# Estimates from a network trained on simulations for real and hypothetical materials (not first-principles results)

SrInON [Pmc21] / ML-r2SCAN / constant-volume specific heat (Cv, 298 K) 0.359 J/g·K
rhombohedral Ag₃NbSe₃S [R3m] / ML-r2SCAN+rVV10 / constant-volume specific heat (Cv, 298 K) 0.275 J/g·K